# Learned estimates of DFT results for known or invented materials (not calculations)

[ML-r2SCAN shifted to the HSE06 gap+SOC] AlBiBa2S5 [Cmc2_1]: refractive index along the c axis at 589 nm = 2.71
[ML-r2SCAN+rVV10] Mo2HgCr2O11 [P-31m]: magnetic energy difference ΔE = E_other − EFM (lowest-energy other order) = -3 meV per magnetic atom
[ML-r2SCAN+rVV10] MgPd2Cs2 [R-3m]: mass per unit volume = 4.43 g/cm^3
[ML-r2SCAN with HSE06 band edges] BaGeTeO6 [P312], point defect N_{O} (remark: further charges may be stable): charge-state transition level (0/−1) under the CBM = 2.00 eV
[ML-r2SCAN+rVV10] PdCoO2(0001) (R-3m) on top of BaO(100) (Fm-3m): shortest film–substrate distance = 2.01 Å
[ML-r²SCAN] Hf5GaSb3 [P63/mcm]: real part of the dielectric function at 633 nm = -0.1
[ML-r2SCAN+rVV10] I41md TaP(001) on I4/mmm K2MgH4(001): shortest film–substrate distance = 1.91 Å
[ML-r²SCAN] PrLaAs2 [R-3m]: tensile modulus = 113 GPa
[ML-r2SCAN+rVV10 and r2SCAN] KYGeS4 [P21]: maximum effective transverse piezoelectric coefficient e31,f = 0.154 C/m²
[ML-HSE06] Ba3P2S8 [R-3c]: birefringence = 0.027
[ML-r²SCAN] PtSr2Ge3 [Fmmm]: opaque-surface solar absorptance α_sol = 55.4 %
[ML-r2SCAN+rVV10] Ti8Lu3Te3C2 [C2/m]: plasma frequency along the direction where it is lowest = 1.35 eV